Crystal & Space group & Functional & Remark & Glass limit of κ_lat [W/(m·K)] \\
\hline
Ge2N3Ni30Y2Zn20 & P2_1 & ML-r2SCAN meta-GGA & probably metallic, and in good metals electrons carry most of the heat & 1.16 \\